Neural-network predictions for known or invented materials (not simulated directly):

We ran ML-DFT-r2SCAN on the SnTl–a-SiO2 interface (remark: a learned potential made the glass; this method failed a lab check) and found that its effective gate work function φ_m,eff is 3.85 eV.

When the crystalline Ti3MoN4–a-HfO2 interface, with 4.5 O/nm² at the interface is calculated with ML-DFT-r2SCAN (remark: a learned potential made the glass; this method failed a lab check), the effective gate work function φ_m,eff is 5.13 eV.

When crystalline V3TiN4 on amorphous HfO2 with 7 O/nm² between them is calculated with ML-DFT-r2SCAN (remark: a learned potential made the glass; this method failed a lab check), the effective gate work function φ_m,eff is 5.44 eV.

When Zr3Ga on amorphous HfO2 with 4.5 O/nm² between them is calculated with ML-DFT-r2SCAN (remark: a learned potential made the glass; this method failed a lab check), the effective gate work function φ_m,eff is 3.60 eV.

When the crystalline Ti3ZrC4–a-ZrO2 interface is calculated with ML-DFT-r2SCAN (remark: a learned potential made the glass; this method failed a lab check), the effective gate work function φ_m,eff is 4.57 eV.

We ran ML-DFT-r2SCAN on the Sc3Sn–a-Al2O3 interface (remark: a learned potential made the glass; this method failed a lab check) and found that its effective gate work function φ_m,eff is 3.44 eV.

We ran ML-DFT-r2SCAN on crystalline SrAlN2 on amorphous Al2O3 (remark: a learned potential made the glass; this method failed a lab check) and found that its effective gate work function φ_m,eff is 3.58 eV.

We ran ML-DFT-r2SCAN on crystalline Mo3TiC4 on amorphous HfO2 with 4.5 O/nm² between them (remark: a learned potential made the glass; this method failed a lab check) and found that its effective gate work function φ_m,eff is 4.20 eV.

When the crystalline W3V–a-HfO2 interface is calculated with ML-DFT-r2SCAN (remark: a learned potential made the glass; this method failed a lab check), the effective gate work function φ_m,eff is 3.93 eV.

When the crystalline Zr3Tl–a-SiO2 interface is calculated with ML-DFT-r2SCAN (remark: a learned potential made the glass; this method failed a lab check), the effective gate work function φ_m,eff is 3.77 eV.

When the ZrLa–a-Al2O3 interface is calculated with ML-DFT-r2SCAN (remark: a learned potential made the glass; this method failed a lab check), the effective gate work function φ_m,eff is 3.43 eV.

When Zr3Ti on amorphous SiO2 is calculated with ML-DFT-r2SCAN (remark: a learned potential made the glass; this method failed a lab check), the effective gate work function φ_m,eff is 3.66 eV.

We ran ML-DFT-r2SCAN on the Pt3Y–a-HfO2 interface (remark: a learned potential made the glass; this method failed a lab check) and found that its effective gate work function φ_m,eff is 4.35 eV.

When Fe3Bi on amorphous ZrO2 is calculated with ML-DFT-r2SCAN (remark: a learned potential made the glass; this method failed a lab check), the effective gate work function φ_m,eff is 4.39 eV.

We ran ML-DFT-r2SCAN on largely disordered Pb3Ta on amorphous Al2O3 (remark: a learned potential made the glass; this method failed a lab check) and found that its effective gate work function φ_m,eff is 4.07 eV.

We ran ML-DFT-r2SCAN on the Ru3Co–a-HfO2 interface, with 2 O/nm² at the interface (remark: a learned potential made the glass; this method failed a lab check) and found that its effective gate work function φ_m,eff is 4.66 eV.

When the crystalline Zr3AlN4–a-Al2O3 interface is calculated with ML-DFT-r2SCAN (remark: a learned potential made the glass; this method failed a lab check), the effective gate work function φ_m,eff is 3.95 eV.

We ran ML-DFT-r2SCAN on Mo3Cr on amorphous HfO2 (remark: a learned potential made the glass; this method failed a lab check) and found that its effective gate work function φ_m,eff is 3.83 eV.

When the Co3Zr–a-HfO2 interface, with 7 O/nm² at the interface is calculated with ML-DFT-r2SCAN (remark: a learned potential made the glass; this method failed a lab check), the effective gate work function φ_m,eff is 4.26 eV.

When Ir3Nb on amorphous SiO2 is calculated with ML-DFT-r2SCAN (remark: a learned potential made the glass; this method failed a lab check), the effective gate work function φ_m,eff is 4.53 eV.

When the BiTi–a-SiO2 interface is calculated with ML-DFT-r2SCAN (remark: a learned potential made the glass; this method failed a lab check), the effective gate work function φ_m,eff is 4.24 eV.

We ran ML-DFT-r2SCAN on the Pb3Sc–a-HfO2 interface (remark: a learned potential made the glass; this method failed a lab check) and found that its effective gate work function φ_m,eff is 3.56 eV.

We ran ML-DFT-r2SCAN on Ta3Sc on amorphous ZrO2 (remark: a learned potential made the glass; this method failed a lab check) and found that its effective gate work function φ_m,eff is 3.70 eV.

We ran ML-DFT-r2SCAN on the crystalline W3YN4–a-HfO2 interface, with 4.5 O/nm² at the interface (remark: a learned potential made the glass; this method failed a lab check) and found that its effective gate work function φ_m,eff is 4.26 eV.

We ran ML-DFT-r2SCAN on the crystalline CdRh–a-HfO2 interface, with 4.5 O/nm² at the interface (remark: a learned potential made the glass; this method failed a lab check) and found that its effective gate work function φ_m,eff is 5.42 eV.

We ran ML-DFT-r2SCAN on the crystalline W3Re–a-Al2O3 interface, with 2 O/nm² at the interface (remark: a learned potential made the glass; this method failed a lab check) and found that its effective gate work function φ_m,eff is 4.52 eV.

When the crystalline MoTa–a-HfSiO4 interface is calculated with ML-DFT-r2SCAN (remark: a learned potential made the glass; this method failed a lab check), the effective gate work function φ_m,eff is 4.23 eV.

We ran ML-DFT-r2SCAN on crystalline Zr3MoC4 on amorphous Al2O3 (remark: a learned potential made the glass; this method failed a lab check) and found that its effective gate work function φ_m,eff is 3.91 eV.

We ran ML-DFT-r2SCAN on the TlZn–a-Al2O3 interface (remark: a learned potential made the glass; this method failed a lab check) and found that its effective gate work function φ_m,eff is 3.75 eV.

We ran ML-DFT-r2SCAN on the Ag3Ru–a-SiO2 interface (remark: a learned potential made the glass; this method failed a lab check) and found that its effective gate work function φ_m,eff is 4.02 eV.

We ran ML-DFT-r2SCAN on the crystalline IrZn–a-HfO2 interface (remark: a learned potential made the glass; this method failed a lab check) and found that its effective gate work function φ_m,eff is 4.61 eV.

When the CdZn–a-SiO2 interface is calculated with ML-DFT-r2SCAN (remark: a learned potential made the glass; this method failed a lab check), the effective gate work function φ_m,eff is 3.91 eV.